| Crystal | Space group | System | Functional | Remark | Result |
|---|---|---|---|---|---|
| InMoO4 | P21/c | at 300 K | ML-r²SCAN+U | - | v$_{median}$ of heat-carrying phonons 3.00 km/s |
| trigonal Ac$_{2}$PH$_{2}$Cl | P$\bar{3}$m1, #164 | - | ML-r²SCANh | - | mass per unit volume 6.78 g/cm3 |
| orthorhombic ordered FrBr$_{0.8}$Cl$_{0.2}$ | Immm, #71 | at a temperature of 300 K | ML-r²SCAN+rVV10 | - | median mean free path Λ of thermal energy carriers 11.3 nm |
| Ti3Pt4Bi4 | I-42m | - | ML-rev-vdW-DF2 | - | predicted smallest direct gap 0.68 eV |
| rhombohedral V$_{2}$Ni$_{3}$Ag$_{3}$Ru$_{21}$ | R$\bar{3}$m, #166 | - | ML-r²SCAN | - | lattice vibrational free energy at 600 K -142 meV atom⁻¹ |
| CoNi6Al | P4/mmm | - | ML-r²SCAN | - | lowest free-carrier plasma energy 4.79 eV |
| orthorhombic SrBa$_{2}$O$_{3}$ | Immm, #71 | - | ML-r²SCAN + spin-orbit coupling | - | spin-orbit-induced spin splitting in the conduction band 0.0 meV |
| tetragonal Ba$_{2}$FeIn$_{3}$Cu$_{4}$ | P$\bar{4}$m2, #115 | - | ML-r²SCAN | - | reflectance at 650 nm 64.2 % |
| trigonal AgRhS$_{2}$ | P$\bar{3}$m1, #164 | - | ML-r²SCAN | - | n-type DOS effective mass 0.98 mₑ |
| tetragonal Ti$_{5}$Zn$_{3}$GaTcPt$_{4}$ | P4/mmm, #123 | - | ML-r²SCAN | - | real part of the relative permittivity at 633 nm 2.6 |
| LaOBr(001)–CuAu(101) interface | - | - | ML-r²SCAN+rVV10 | this method failed a lab check | contact angle (CA) 136 deg |
| orthorhombic Co$_{3}$Ag | Pnma, #62 | - | ML-r²SCAN | - | 12 component of the elastic stiffness tensor in Voigt notation 119 GPa |
| trigonal Nb$_{4}$Cd$_{2}$Te$_{3}$ | P$\bar{3}$m1, #164 | - | ML-r²SCAN | - | mass per unit volume 7.54 g/cm3 |
| monoclinic ZnMnWO$_{6}$ | C2, #5 | - | ML-r²SCAN+U | - | 13 component of the elastic stiffness tensor in Voigt notation 106 GPa |
| Lu2ThF11 | Ibam | - | ML-r²SCAN | - | n-type DOS effective mass 16.1 mₑ |
| tetragonal ScNi$_{2}$P$_{2}$ | I4/mmm, #139 | - | ML-r²SCAN | - | lightness (L*) 74.2 |